Every entry in this file is a machine-learned estimate of what the listed functional would return, not a calculated or measured result. Some random noise has been added.

If you need the pair binding energy (energy of the isolated neutral defects minus that of the neutral pair) for the Li_i defect with Pt on the Ge sublattice as its nearest neighbour in SiGe (F-43m), ML-HSE06 gives about 1.4 eV.
Within the ML-r2SCAN approximation, the interfacial dopant segregation energy for N at an interstitial site where VP4 (relaxed from COD 1536132) meets SiGe(001) (remark: an idealized interface) takes the value -1.2 eV.
Density functional theory with ML-HSE06 puts the pairing energy (isolated neutral defects minus neutral pair, positive if bound) for a substitutional Mn atom immediately neighbouring a substitutional H atom in germanium at 0.81 eV.
System: Sr(111) in contact with Ta-ended Ta2N(10-11) (ε-Fe2N structure) across an interface containing F at a dose of 6.6e14 cm^-2 (remark: not checked against measurements); functional: ML-r2SCAN; work of separation after relaxation: 1.7 J/m2.
For Pd(001) on tugarinovite-type MoO2(-101) with 4.3e14 atoms/cm² of S trapped beneath the film (remark: not checked against measurements), we find the ML-r2SCAN work of separation (relaxed separated slabs minus the joined interface, per unit area, with the impurity on its preferred side) to be 0.0 J/m2.
What does ML-HSE06 give for the neutral binding energy (referenced to the two isolated neutral defects, positive if pairing is favoured) of Ge occupying one Ca site in the first coordination shell of an interstitial Hf atom in CaF2 (Fm-3m)? 2.36 eV.
For Cu3Au(111) on rock salt-type MgO(001) with a sheet density of 2.3e14 C atoms per cm² where the two meet (remark: this method failed a lab check: a work of adhesion's change between two substrates), the ML-r2SCAN+rVV10 work of separation (relaxed, with the impurity staying on whichever surface gives the lower energy) is 0.63 J/m2.
Estimated relaxed separation energy per unit area for the Ru(0001)/C-ended ζ-Fe2N-type W2C(110) interface after the addition of C at 7.5 atoms per nm² (remark: this method has passed no lab check, and failed one on pairs that react) (ML-r2SCAN+rVV10): about 3.78 J/m².
